crystal & symmetry & system & method & remark & result \\
\hline
CaTe & F-43m & - & ML-r2SCAN meta-GGA & - & electronic permittivity by r2SCAN 3.87 \\
a-Ti$_{0.9}$Zn$_{0.1}$O$_{1.9}$/1L-WSe$_2$ & - & - & ML-r2SCAN with hybrid band edges & a learned potential made the glass; this method failed a lab check & electron barrier -0.25 eV \\
a-Zr$_{0.52}$Pb$_{0.35}$Si$_{0.13}$O$_x$ & - & - & ML-r2SCAN+rVV10 & a learned potential made the glass & density 6.11 g/cm³ \\
a-Mg–Si (47 at.% Mg and 53 at.% Si, ρ = 2.550 g/cm³) & - & - & ML-r2SCAN+rVV10 & a learned potential made the glass & Young's modulus 92 GPa \\
cubic YIr$_2$ (100) on cubic NaBr (100) & - & - & ML-r2SCAN+rVV10 with HSE06 band edges & this method failed a lab check & electron barrier 1.45 eV \\
Ag host with Li solute at T = 700 K & - & - & ML-r2SCAN meta-GGA & - & free energy of segregation to grain boundaries -0.09 eV \\
C$_{10}$H$_9$N$_3$ & P-1, no. 2 & C$_{N}$ defect & ML-r2SCAN with HSE06 band edges & further charges may be stable & transition level above valence band (0/-1) 2.40 eV \\
Mo(C$_3$H$_6$O)$_2$(SCV)$_2$ & P-1, no. 2 & - & ML-r2SCAN+rVV10 & - & bulk modulus 16.5 GPa \\